Estimates for ideal, clean interfaces

Fd-3m LuRh2(100) on Pm-3n Nb3Sn(100) by ML-r2SCAN+rVV10 -> work of interfacial separation 4.9 J/m2
film of Sc(0001) on Ti-terminated 211 MAX-type Ti2AlN(0001) by ML-r2SCAN+rVV10 (remark: this method has passed no lab check, and failed one on pairs that react) -> work of separation (WoS) 3.6 J/m2
film of Ce(111) on FeB-type TiSi(001) by ML-r2SCAN+rVV10 (remark: this method has passed no lab check, and failed one on pairs that react) -> work of separation (WoS) 2.7 J/m2
YGe(001) (Cmcm) covered by Ti3InN(100) (Pm-3m) by ML-r2SCAN+rVV10 -> work of interfacial separation 2.4 J/m2
BaSnO3(100) (Pm-3m) covered by TiIr3(100) (Pm-3m) by ML-r2SCAN+rVV10 (remark: this method failed a lab check: work of separation) -> work of interfacial separation 2.7 J/m2
film of Be(0001) on thortveitite-type Y2Si2O7(111) by ML-r2SCAN+rVV10 (remark: this method failed a lab check: a work of adhesion's change between two substrates) -> work of separation (WoS) 0.9 J/m2
SiO2(10-10) (P3221) covered by TlAgTe(100) (Pnma) by ML-r2SCAN+rVV10 -> work of interfacial separation 1.2 J/m2
CuInTe2(110) (I-42d) covered by Pd2Ge(11-21) (P-62m) by ML-r2SCAN+rVV10 (remark: this method failed a lab check: work of separation) -> work of interfacial separation 1.2 J/m2
Pt(110) (Fm-3m) covered by K(111) (Im-3m) by ML-r2SCAN+rVV10 -> work of interfacial separation 2.1 J/m2
NbIr(100) (P4/mmm) covered by V5Si3(100) (I4/mcm) by ML-r2SCAN+rVV10 -> work of interfacial separation 5.4 J/m2
Cu(110) (Fm-3m) covered by TmAu(100) (Pm-3m) by ML-r2SCAN+rVV10 -> work of interfacial separation 3.2 J/m2
Cu3Al(001) (Pmmn) covered by Ru4Si3(010) (Pnma) by ML-r2SCAN+rVV10 -> work of interfacial separation 3.2 J/m2